Properties predicted by machine learning for real and hypothetical materials:

We ran ML-r²SCAN with HSE06's shift on a-Al2O3-GeO2-CaO-B2O3 (molar ratio 34.8:35.5:22.7:7.1) (remark: a learned potential made the glass; this method failed a lab check) and found that its predicted Eg (Tauc) is 5.02 eV.

When a-Bi2O3-La2O3-Nb2O5 (molar ratio 60:36:4) is calculated with ML-r²SCAN with HSE06's shift (remark: a learned potential made the glass; this method failed a lab check), the predicted Eg (Tauc) is 3.22 eV.

When a-Sb37S32Ga31 is calculated with ML-r²SCAN with HSE06's shift (remark: a learned potential made the glass; this method failed a lab check), the predicted Eg (Tauc) is 0.62 eV.

When a-Ta0.96Si0.04O0.99N0.99 is calculated with ML-r²SCAN with HSE06's shift (remark: a learned potential made the glass; this method failed a lab check), the predicted Eg (Tauc) is 3.18 eV.

When a-Bi2O3-ZrO2-TeO2 (molar ratio 26.6:44.3:29.1) is calculated with ML-r²SCAN with HSE06's shift (remark: a learned potential made the glass; this method failed a lab check), the predicted Eg (Tauc) is 3.60 eV.

We ran ML-r²SCAN with HSE06's shift on amorphous Si78Mg12P10 oxide (remark: a learned potential made the glass; this method failed a lab check) and found that its predicted Eg (Tauc) is 7.20 eV.

When a-Se77Ge12Sb11 is calculated with ML-r²SCAN with HSE06's shift (remark: a learned potential made the glass; this method failed a lab check), the predicted Eg (Tauc) is 1.52 eV.

When a-S45Te26Ge17Ga12 is calculated with ML-r²SCAN with HSE06's shift (remark: a learned potential made the glass; this method failed a lab check), the predicted Eg (Tauc) is 1.04 eV.

We ran ML-r²SCAN with HSE06's shift on a-Se84Si11As5 (remark: a learned potential made the glass; this method failed a lab check) and found that its predicted Eg (Tauc) is 1.61 eV.

When amorphous Si64Al22B14 oxide is calculated with ML-r²SCAN with HSE06's shift (remark: a learned potential made the glass; this method failed a lab check), the predicted Eg (Tauc) is 7.07 eV.

We ran ML-r²SCAN with HSE06's shift on amorphous As23Ge18Te50Bi9 (remark: a learned potential made the glass; this method failed a lab check) and found that its predicted Eg (Tauc) is 0.65 eV.

When a-As42Se35Si13Ge10 is calculated with ML-r²SCAN with HSE06's shift (remark: a learned potential made the glass; this method failed a lab check), the predicted Eg (Tauc) is 1.31 eV.

When a-HfO2-Y2O3-SiO2 (molar ratio 66.7:13:20.3) is calculated with ML-r²SCAN with HSE06's shift (remark: a learned potential made the glass; this method failed a lab check), the predicted Eg (Tauc) is 5.68 eV.

When amorphous Nb71Zr21Si8 oxynitride with 22% N is calculated with ML-r²SCAN with HSE06's shift (remark: a learned potential made the glass; this method failed a lab check), the predicted Eg (Tauc) is 3.39 eV.

We ran ML-r²SCAN with HSE06's shift on amorphous Co69Ba22Hf9 oxide (remark: a learned potential made the glass; this method failed a lab check) and found that its predicted Eg (Tauc) is 3.84 eV.

We ran ML-r²SCAN with HSE06's shift on a-Al2O3-B2O3-HfO2 (molar ratio 41.8:22.1:36.1) (remark: a learned potential made the glass; this method failed a lab check) and found that its predicted Eg (Tauc) is 6.06 eV.